Learned estimates of DFT results

Calculations on tetragonal FrSmNb2O7 (francium samarium niobium oxide) (No. 123) with ML-r2SCAN+SOC yield a VB spin splitting of 0.00 meV.
Calculations on rhombohedral Na2LiScBr6 (sodium lithium scandium bromide) (No. 146) with ML-r2SCAN+SOC yield a VB spin splitting of 1.49 meV.
Calculations on rhombohedral Cs2HfSe3O12 (No. 160) with ML-r2SCAN+SOC yield a VB spin splitting of 0.13 meV.
Calculations on Mg3SiPN5 (P1) with ML-r2SCAN+SOC yield a VB spin splitting of 0.04 meV.
With ML-r2SCAN+SOC, we obtain for monoclinic Mg2PdI6 (magnesium palladium iodide) (No. 14) a VB spin splitting of 0.00 meV.
With ML-r2SCAN+SOC, we obtain for tetragonal ordered Mg0.25Zn0.75Te (No. 121) a VB spin splitting of 0.01 meV.
With ML-r2SCAN+SOC, we obtain for triclinic Cs8SrH2I2Br10 (No. 2) a VB spin splitting of 0.00 meV.
With ML-r2SCAN+SOC, we obtain for triclinic CsRbV2As2P2O14 (No. 2) a VB spin splitting of 0.00 meV.
Calculations on tetragonal Al9Sb11Te9Se6 (No. 82) with ML-r2SCAN+SOC yield a VB spin splitting of 10.99 meV.
With ML-r2SCAN+SOC, we obtain for orthorhombic K3PtHSe2O6Cl2 (No. 36) a VB spin splitting of 7.84 meV.
Calculations on Tl2ZrBr5F (I4mm) with ML-r2SCAN+SOC yield a VB spin splitting of 0.06 meV.
With ML-r2SCAN+SOC, we obtain for orthorhombic silver orthothioantimonite (No. 19) a VB spin splitting of 7.74 meV.
With ML-r2SCAN+SOC, we obtain for orthorhombic Ca2TiS4 (calcium titanium sulfide) (No. 62) a VB spin splitting of 0.00 meV.
Calculations on monoclinic Ge2Se3O (No. 8) with ML-r2SCAN+SOC yield a VB spin splitting of 8.65 meV.
Calculations on triclinic C8H16N2O8Se2 (No. 2) with ML-r2SCAN+SOC yield a VB spin splitting of 0.00 meV.
Calculations on monoclinic Cs3La2AcS6 (cesium lanthanum actinium sulfide) (No. 12) with ML-r2SCAN+SOC yield a VB spin splitting of 0.00 meV.